# Learned estimates of DFT results for possibly hypothetical materials (not first-principles results)

| formula | space group | case | functional | remark | result |
|---|---|---|---|---|---|
| Sr3BeSe4 | P-43m | Se vacancy, in the growth that favours it most | ML-r2SCAN with HSE06 band edges | further charges may be stable | formation energy with Fermi level in mid gap 0.78 eV |
| Mg2IrO4 | P-1 | Ir on Mg's site, in the growth that favours it most | ML-r2SCAN with HSE06 band edges | further charges may be stable | formation energy with Fermi level in mid gap 0.98 eV |
| InSnSe₃ | P3̄1m, no. 162 | bismuth at the selenium position (Bi_{Se}), under the most favorable growth conditions for the defect | ML-r2SCAN+rVV10 with HSE06 band edges | further charges may be stable | formation energy with Fermi level in mid gap 1.27 eV |
| Ga2SiS | I-42d | Mn on Ga's site, in the growth that favours it most | ML-r2SCAN with HSE06 band edges | further charges may be stable | formation energy with Fermi level in mid gap 1.19 eV |
| Li3CaHf2InN5 | P312 | N vacancy | an ML model of the study of a defect (r2SCAN, against HSE06's band edges) | further charges may be stable | defect's formation energy in mid-gap, under the growth that favours it 1.59 eV |
| BeTe | P63mc | Pt on Be's site, in the growth that favours it most | ML-r2SCAN+rVV10 with HSE06 band edges | further charges may be stable | formation energy with Fermi level in mid gap 1.84 eV |
| GeS₂ | P2₁/c, no. 14 | sulfur antisite on the germanium site (S_{Ge}), under the most favorable growth conditions for the defect | ML-r2SCAN+rVV10 with HSE06 band edges | further charges may be stable | formation energy with Fermi level in mid gap 2.04 eV |
| SbFeTeO₆ | P312, no. 149 | tin at the antimony position (Sn_{Sb}), under the most favorable growth conditions for the defect | ML-r2SCAN with HSE06 band edges | further charges may be stable | formation energy with Fermi level in mid gap 0.61 eV |
| Bi2Ge2Te2Se3 | P-3m1 | Na on Bi's site | an ML model of the study of a defect (r2SCAN+rVV10, against HSE06's band edges, with one trapped carrier's self-interaction removed) | further charges may be stable | defect's formation energy in mid-gap, under the growth that favours it -0.07 eV |
| RaSr₂F₆ | I4/mmm, no. 139 | scandium at the strontium position (Sc_{Sr}), under the most favorable growth conditions for the defect | ML-r2SCAN with HSE06 band edges | further charges may be stable | formation energy with Fermi level in mid gap -2.08 eV |
| Tm2O2Te | I4/mmm | interstitial H | an ML model of the study of a defect (r2SCAN, against HSE06's band edges) | further charges may be stable | defect's formation energy in mid-gap, under the growth that favours it 1.47 eV |
| ordered ZnSe₀.₂₅S₀.₇₅ | R3m, no. 160 | native sulfur interstitial (Sᵢ), under the most favorable growth conditions for the defect | ML-r2SCAN+rVV10 with HSE06 band edges | further charges may be stable | formation energy with Fermi level in mid gap 2.52 eV |
| ekanite (Ca₂ThSi₈O₂₀) | - | holmium at the calcium position (Ho_{Ca}), under the most favorable growth conditions for the defect | ML-r2SCAN with HSE06 band edges | further charges may be stable | formation energy with Fermi level in mid gap -0.53 eV |
| ordered In₀.₂₅Ga₀.₇₅N | Cm, no. 8 | hafnium at the gallium position (Hf_{Ga}) | an ML model of the study of a defect (r2SCAN, against HSE06's band edges) | further charges may be stable | defect's formation energy in mid-gap, under the growth that favours it -0.16 eV |
| YVO4 | I41/a | Mg on Y's site, in the growth that favours it most | ML-r2SCAN with HSE06 band edges | further charges may be stable | formation energy with Fermi level in mid gap 1.22 eV |
| Ba6TiO8 | Fm-3m | O vacancy, in the growth that favours it most | ML-r2SCAN with HSE06 band edges | further charges may be stable | formation energy with Fermi level in mid gap -2.06 eV |